Surrogate-model predictions

two-layer Nb2AgSe4 slab by ML-r²SCAN+rVV10 (remark: this method failed a lab check) → work of separation 0.413 J/m²
PtBa2S [R-3m, no. 166], H_{i} by an ML model of the study of a defect (r²SCAN+rVV10, against HSE06's band edges) (remark: further charges may be stable) → defect's formation energy in mid-gap, under the growth that favours it 0.64 eV
amorphous Sb30Se63Ge7 by ML-r²SCAN (remark: a learned potential made the glass) → static dielectric constant 21.6
Te impurity in Ru at T = 900 K by ML-r²SCAN → free energy of segregation to grain boundaries -0.99 eV
CrAcO3 [Pnma, no. 62], evaluated at temperature T = 300 K by ML-r²SCAN+U → isotopically pure lattice thermal conductivity 6.1 W/(m K)
PdSn4/gallium arsenide (110) interface by ML-r²SCAN with HSE06 band edges (remark: this method failed a lab check) → electron barrier 0.77 eV
amorphous Ga–Ge–Se–S (20 at.% Ga, 28 at.% Ge, 12 at.% Se and 40 at.% S) by ML-r²SCAN+D3 (remark: a learned potential made the glass) → formation energy -0.36 eV/atom
Ir4YP4 [Pm, no. 6], P–Ir antisite pair, charge: 0 by ML-r²SCAN → energy to exchange two nearby atoms 2.94 eV